- Ce3PtIn11 (space group P4/mmm, #123): ML-HSE06 estimated bandgap energy 0.00 eV
- KNaBiCl5 (space group P4/mmm, #123): ML-DD-r²SCANH with spin-orbit coupling estimated bandgap energy 4.52 eV
- Ni3Bi2 (space group P-3m1, #164): ML-HSE06 estimated bandgap energy 0.00 eV
- K2Be(SO4)2·2H2O (space group P2_1/c, #14): ML-HSE06 estimated bandgap energy 7.56 eV
- Li3BiBr6 (space group C2, #5): ML-HSE06 estimated bandgap energy 4.11 eV
- K2NaLiS2 (space group Ibam): ML-HSE06 with spin-orbit coupling estimated bandgap energy 4.00 eV
- Sr2ZnInRu2O9 (space group Fm-3m, #225): ML-HSE06 estimated bandgap energy 0.64 eV
- ThNi4Sr10Bi2 (space group Imm2, #44): ML-HSE06 estimated bandgap energy 0.00 eV
- K2NiVS4 (space group Fddd, #70): ML-HSE06 estimated bandgap energy 1.83 eV
- Ni3Ga3Ca (space group Ia-3d): ML-HSE06 estimated bandgap energy 0.00 eV
- La2MnCo2 (space group Immm): ML-HSE06 estimated bandgap energy 0.00 eV
- Al2Ge7As7W14Se31 (space group P-6): ML-HSEsol estimated bandgap energy 1.05 eV